# Values estimated by a neural network for real and hypothetical materials (not calculations)

| compound | space group | system | method | remark | result |
|---|---|---|---|---|---|
| PtGe$_2$ (110) deposited on TiN (100) | - | - | ML-r2SCAN+rVV10 | - | Φ(PtGe$_2$) − Φ(TiN) 1.68 eV |
| Ba$_3$Sr$_3$Al$_{12}$CuRu$_7$ | F-43m, cubic | - | ML-r²SCAN | - | elastic modulus c$_{44}$ 34.9 GPa |
| LaCuZn$_{11}$ | C2/m, monoclinic | - | ML-r²SCAN | - | max. plasma freq. 6.23 eV |
| full-Heusler Fe$_2$TiSi | - | substitutional As on the Si site (As$_{Si}$), in the growth that favours it most | ML-r2SCAN with HSE06 band edges | further charges may be stable | defect formation energy ΔH$_D$,q (q = 0, E$_F$ = E$_V$) 2.33 eV |
| CoAg$_6$Pd$_2$F$_{12}$ | P-1, triclinic | - | ML-r²SCAN | - | first moment of the normalized phonon density of states 204 cm⁻¹ |
| NbVPd$_{14}$ | P4/mmm, tetragonal | - | ML-r²SCAN | - | DOS at the Fermi level 0.88 per eV per atom |
| Rb3PS4 | I-43m | - | ML-r2SCAN+rVV10 and r2SCAN | - | sum of IR intensities 1796 km/mol |
| Rb3AlO3 | C2/m | - | ML-r²SCAN | - | splitting of the top two valence bands 0.009 eV |
| ordered In$_{0.0625}$Sc$_{0.9375}$N | I-43m, cubic | - | ML-r²SCAN | - | cohesive energy per atom 6.35 eV per atom |
| Ti$_2$Nb$_7$MnTe$_{16}$ | P-6m2, hexagonal | - | ML-r²SCAN | - | cohesive energy per atom 4.25 eV per atom |
| FrUBrCl$_4$ | C2/c, monoclinic | - | ML-r2SCAN+U | - | gap to the next-higher conduction band in the same spin channel 0.02 eV |
| LaZrTi$_2$ | P4mm, tetragonal | - | ML-r²SCAN | - | elastic modulus 73 GPa |
| Ba$_2$MgSiH$_2$ | P6$_3$/mmc, hexagonal | - | ML-r2SCAN+rVV10 | - | elastic modulus 58 GPa |
| Ti$_2$Ta$_4$Mn$_5$ | P-1, triclinic | - | ML-r²SCAN | - | elastic modulus c$_{12}$ 94 GPa |
| Ga$_8$FeAg$_{10}$Pt | Pm, monoclinic | - | ML-r²SCAN | - | elastic modulus c$_{11}$ 134 GPa |
| rubidium tellurite (Rb$_2$TeO$_3$) | P-3, trigonal | - | ML-DD-r2SCANH with spin-orbit coupling | - | smallest vertical gap relative to the band gap E$_g$, both from DD-r2SCANH 0.160 eV |
| C$_{14}$H$_{14}$CdBr$_2$N$_2$O | P-1, triclinic | - | ML-r2SCAN+rVV10 | - | density-of-states mass of conduction electrons 6.3 mₑ |
| DyMgFeSiIr$_3$ | Pnma, orthorhombic | - | ML-r²SCAN | - | elastic modulus c$_{33}$ 277 GPa |
| GaN (000-1) contacted by AuGa$_2$ | - | - | ML-r2SCAN with HSE06 band edges | this method failed a lab check | p-type Schottky barrier 2.01 eV |
| LaYAg$_2$Se$_2$O$_2$ | P2$_1$, monoclinic | at 300 K | ML-r²SCAN | - | τ$_{median}$ of heat-conducting phonons 1.34 ps |
| SrInSbO$_5$ | Cmm2, orthorhombic | - | ML-r2SCAN shifted to the HSE06 gap | - | ideal solar cell efficiency η (thickness L = 0.5 μm, direct absorption) 0.6 % |
| PuMo2O8 | P-1 | at 300 K | ML-r2SCAN+U+rVV10 | - | cutoff frequency for 50% of the phonon heat transport 42.9 cm⁻¹ |
| RhIrBi$_6$ | C2/m, monoclinic | - | ML-r2SCAN+rVV10 | - | interband ε$_2$ at 3 eV 20.3 |
| Mn$_3$H$_2$Se$_3$O$_{13}$ | P2$_1$, monoclinic | - | ML-r2SCAN+U shifted to the HSE06 gap | - | predicted energy difference ΔE (absorption onset minus band gap) 0.394 eV |